* Pa$_2$Pt$_2$Zn$_3$ (space group C2/m): ML-r2SCAN plasma frequency 2.86 eV
* amorphous Si53Ta31Y16 oxide: an ML model of a learned potential ρ 4.30 g/cc
* bilayer NbIrTe4: ML-r²SCAN+rVV10 (remark: this method failed a lab check) reversible work of separation per unit interface area 0.364 J m-2
* TiV$_2$O$_7$ (space group Pa$\bar{3}$), Al$_{\mathrm{Ti}}$ center: an ML model of the study of a defect (r²SCAN, against HSE06's band edges, with one trapped carrier's self-interaction removed) (remark: further charges may be stable) defect formation energy E$_f$ (E$_F$ at midgap, most favorable chemical potentials) 0.82 eV